crystal; symmetry; system; theory; result
BiRbF4; Pnma, #62; (102) slab, from the bulk band edges; ML-HSE06; IP 7.71 eV
PtSr2Te; Fm-3m, #225; -; ML-r2SCAN; predicted VBM–CBM gap 1.24 eV